Within ML-r²SCAN, AgRuF (P21/c) is found to have a shear modulus of 29 GPa.

Within ML-r2SCAN+U, zinc manganese oxide (Zn$_2$Mn$_3$O$_8$) (#212) is found to have a shear modulus of 65 GPa.

Within ML-r²SCAN, lanthanum iron germanide (LaFe$_4$Ge$_8$) (#1) is found to have a shear modulus of 61 GPa.

Within ML-r²SCAN, Mg$_9$Zr$_2$Ga$_{13}$Si$_3$Ge$_6$ (#11) is found to have a shear modulus of 38 GPa.

Within ML-r²SCAN, the Nb-Co-Ir-Os compound Nb$_2$CoIr$_9$Os$_2$ (#123) is found to have a shear modulus of 206 GPa.

hafnium nickel carbide (Hf$_3$NiC) (#63) was studied in ML-r2SCAN+rVV10, where its shear modulus equals 90 GPa.

Within ML-r²SCAN, yttrium cobalt carbide (Y$_8$Co$_2$C) (#12) is found to have a shear modulus of 25 GPa.

the Co-Cu-Ga compound CoCu$_3$Ga$_6$ (#156) was studied in ML-r2SCAN+rVV10, where its shear modulus equals 57 GPa.

Within ML-r²SCAN, tantalum tungsten oxide (Ta$_2$W$_2$O$_{11}$) (#166) is found to have a shear modulus of 27 GPa.

Within ML-r²SCAN, the Nb-Cr-Ga compound Nb$_6$CrGa (#200) is found to have a shear modulus of 83 GPa.

AsSeF (#19) was studied in ML-r2SCAN+rVV10, where its shear modulus equals 9 GPa.

V$_3$CoSi$_3$Ru (#164) was studied in ML-r²SCAN, where its shear modulus equals 114 GPa.

CH$_7$N$_7$O$_4$ (#7) was studied in ML-r2SCAN+rVV10, where its shear modulus equals 8 GPa.

Within ML-r2SCAN+U, magnesium tungsten oxide (MgW$_3$O$_8$) (#12) is found to have a shear modulus of 99 GPa.

Within ML-HSE, LiCdPS$_4$ (#82) is found to have a shear modulus of 13 GPa.

Within ML-r2SCAN+rVV10, palladium sulfide (Pd$_6$S) (#163) is found to have a shear modulus of 35 GPa.